Surrogate-model predictions for possibly hypothetical materials:

amorphous GaGeSbS (atomic ratio Ga:Ge:Sb:S = 20:14:27:39) | ML-r²SCAN+rVV10 (remark: a learned potential made the glass) | mass density ρ_m 4.5 g/cc
amorphous Al64B27Si9 oxide | ML-r²SCAN+rVV10 (remark: a learned potential made the glass) | mass density ρ_m 2.8 g/cc
amorphous Si40Sb8Zr52 | ML-r²SCAN+rVV10 (remark: a learned potential made the glass) | mass density ρ_m 5.7 g/cc
amorphous TiCuCoN (atomic ratio Ti:Cu:Co:N = 50:35:6:9) | ML-r2SCAN meta-GGA (remark: a learned potential made the glass) | mass density ρ_m 6.3 g/cc
amorphous Ba21Zr9.3Ta8.6O61.1 | ML-r²SCAN+rVV10 (remark: a learned potential made the glass) | mass density ρ_m 5.9 g/cc
amorphous Si19La15.7Ca1.8O63.4 | ML-r²SCAN+rVV10 (remark: a learned potential made the glass) | mass density ρ_m 4.4 g/cc
amorphous Si40Co44Ti16 | ML-r2SCAN meta-GGA (remark: a learned potential made the glass) | mass density ρ_m 6.2 g/cc
amorphous Ta61Si26Sr13 oxynitride with 47% N | ML-r²SCAN+rVV10 (remark: a learned potential made the glass) | mass density ρ_m 7.0 g/cc
amorphous Al26.3Ba9.1Si4.5Sr1.2O58.8 | ML-r²SCAN+rVV10 (remark: a learned potential made the glass) | mass density ρ_m 3.6 g/cc
amorphous La26Ti11.7O62.3 | ML-r²SCAN+rVV10 (remark: a learned potential made the glass) | mass density ρ_m 5.7 g/cc
amorphous Si23.7Na10.7Al5.1O60.5 | ML-r²SCAN+rVV10 (remark: a learned potential made the glass) | mass density ρ_m 2.3 g/cc
amorphous S63Zr37 oxide | ML-r²SCAN+rVV10 (remark: a learned potential made the glass) | mass density ρ_m 3.6 g/cc